# A fitted model's guesses for real and hypothetical materials

Mg5Ga10Ge3Pb2N20 [No. 12] by ML-HSE → estimated energy band gap 1.88 eV